Estimated by a model fitted to DFT

Task: estimate the estimated r²SCAN+rVV10 result for cubic BaMoO3 (111) on a hexagonal BaNiO3 (10-10) substrate (remark: this method failed a lab check: work of separation).
Answer: separation work 3.63 J m⁻²

Q: What does estimated r²SCAN+rVV10 give for P-6m2 NbN(10-11) on C2/c ZrMo2O8(001) (remark: this method failed a lab check: work of separation)?
A: The separation work is 3.17 J m⁻².

Task: estimate the estimated r²SCAN+rVV10 result for Cu (001)/TiSi (001) (FeB structure) (remark: this method has passed no lab check, and failed one on pairs that react).
Answer: ideal work of separation (W_sep) 2.92 J m⁻²

Task: estimate the estimated r²SCAN+rVV10 result for Na (110)/YAlO3 (010) (orthorhombic perovskite structure) (remark: this method failed a lab check: a work of adhesion's change between two substrates).
Answer: ideal work of separation (W_sep) 1.78 J m⁻²

Q: What does estimated r²SCAN+rVV10 give for P63/mmc Zn(10-10) on P63/mmc BaAgSb(10-10) (remark: this method failed a lab check: work of separation)?
A: The separation work is 1 J m⁻².

Q: What does estimated r²SCAN+rVV10 give for hexagonal Mg (0001) on a cubic PbTiO3 (110) substrate (remark: this method failed a lab check: work of separation)?
A: The separation work is 1.9 J m⁻².

Task: estimate the estimated r²SCAN+rVV10 result for rock-salt ThP (100) on a trigonal BaSb2O6 (11-20) substrate (remark: this method failed a lab check: work of separation).
Answer: separation work 2.78 J m⁻²

Q: What does estimated r²SCAN+rVV10 give for C2/m CuAl(001) on Fm-3m Al(100)?
A: The separation work is 3.12 J m⁻².

Q: What does estimated r²SCAN+rVV10 give for Au(111) on B2O3(01−11) (trigonal boria structure) (remark: this method failed a lab check: a work of adhesion's change between two substrates)?
A: The ideal work of separation (W_sep) is 0.34 J m⁻².

Q: What does estimated r²SCAN+rVV10 give for C49 ZrSi2 (021) on a fcc Cu (110) substrate?
A: The separation work is 2.95 J m⁻².

Q: What does estimated r²SCAN+rVV10 give for Fm-3m CdF2(111) on P-3m1 Ho2O2Se(0001)?
A: The separation work is 1.61 J m⁻².

Q: What does estimated r²SCAN+rVV10 give for cubic LaMg (100) on an orthorhombic Cs2Se3 (010) substrate (remark: this method failed a lab check: work of separation)?
A: The separation work is 2.07 J m⁻².

Task: estimate the estimated r²SCAN+rVV10 result for SiO2 (001) [P43212] on an orthorhombic La3TaO7 (100) substrate.
Answer: separation work 2.47 J m⁻²

Task: estimate the estimated r²SCAN+rVV10 result for orthorhombic perovskite SrRuO3 (010) on an orthorhombic Ti6Ge5 (010) substrate.
Answer: separation work 3.59 J m⁻²

Task: estimate the estimated r²SCAN+rVV10 result for B27-TiB (210) on a cubic CaTe (100) substrate (remark: this method failed a lab check: work of separation).
Answer: separation work 1.29 J m⁻²

Task: estimate the estimated r²SCAN+rVV10 result for P63/mmc Tm(0001) on Fm-3m Al(111).
Answer: separation work 2.72 J m⁻²

Q: What does estimated r²SCAN+rVV10 give for rhombohedral Ti2O3 (01-12) on a monoclinic TaSb2 (20-1) substrate?
A: The separation work is 1.42 J m⁻².

Q: What does estimated r²SCAN+rVV10 give for α-W (110) on an orthorhombic Ag3PS4 (100) substrate (remark: this method failed a lab check: work of separation)?
A: The separation work is 2.61 J m⁻².

Q: What does estimated r²SCAN+rVV10 give for orthorhombic Ti3B4 (001) on a tetragonal Hf3Si2 (100) substrate?
A: The separation work is 3.6 J m⁻².

Q: What does estimated r²SCAN+rVV10 give for sulvanite-type Cu3TaTe4 (100) on a half-Heusler LiZnP (110) substrate?
A: The separation work is 0.67 J m⁻².

Task: estimate the estimated r²SCAN+rVV10 result for orthorhombic Mo2C (111) on a bcc Mo (110) substrate.
Answer: separation work 4.83 J m⁻²

Q: What does estimated r²SCAN+rVV10 give for Fm-3m Na2Se(110) on F-43m CdTe(100)?
A: The separation work is 0.54 J m⁻².

Q: What does estimated r²SCAN+rVV10 give for Pm-3m SrTl(110) on I-42d AgGaSe2(101) (remark: this method failed a lab check: work of separation)?
A: The separation work is 1.32 J m⁻².

Task: estimate the estimated r²SCAN+rVV10 result for cubic LuMg (111) on an orthorhombic Mo2C (010) substrate.
Answer: separation work 4.06 J m⁻²